In place of calculations or measurements, all entries below give a machine-learned model's estimate of what the named method would yield. Some random noise has been added.

We report the surrogate r2SCAN segregation energy per dopant atom for the Pt_i defect at the SiGe(110) face beneath a layer of zirconium disilicide (remark: an idealized interface) as about -2.59 eV.
The surrogate r2SCAN segregation energy (energy change on moving the dopant from inside the semiconductor to its most stable interface site) for Te on the Ge sublattice placed at the titanium-on-germanium(100) interface (remark: an idealized interface) is about -2.8 eV.
What does surrogate r2SCAN give for the segregation energy (best interface site versus semiconductor bulk, negative values favour pile-up) of lead on SiGe(100) with one Cr atom in an interstitial position at the interface (remark: an idealized interface)? -0.73 eV.
Turning to the strontium (fcc)/silicon(111) interface with the Cr_i defect (remark: an idealized interface), the surrogate r2SCAN bulk-to-interface transfer energy (dopant energy at the best interface site minus that in the semiconductor) amounts to -1.61 eV.
With the surrogate r2SCAN functional, the energy of segregation (dopant at the optimal interface site minus dopant in the semiconductor) for the BaGe$_6$ (relaxed from COD 4341768)/silicon(110) heterointerface hosting the O_i defect (remark: an idealized interface) works out to about -0.7 eV.
For the YPb$_2$/silicon(100) heterointerface hosting the N interstitial (remark: an idealized interface), the surrogate r2SCAN bulk-to-interface transfer energy (dopant energy at the best interface site minus that in the semiconductor) is -3.02 eV.
Surrogate r2SCAN predicts the interface segregation energy (lowest-energy interface site minus semiconductor bulk site) for As occupying one Si site at the plane of contact between Si$_{0.6}$Ca$_{0.4}$O$_{1.16}$N$_{0.29}$ and SiGe(100) (remark: an idealized interface; a learned potential made the glass) to be -0.8 eV.
If surrogate r2SCAN is used for a single Pd interstitial sitting between the Ca$_5$Ge$_3$ film and the silicon(100) surface (remark: an idealized interface), the resulting solute segregation energy (energy with the dopant at its preferred interface site less that with it in the semiconductor) is -1.5 eV.
For a single Ru interstitial at the boundary between SiGe(110) and a film of ErZn$_{12}$ (remark: an idealized interface), the surrogate r2SCAN segregation energy (minimum dopant energy over interface sites minus its energy within the semiconductor) is -2.28 eV.
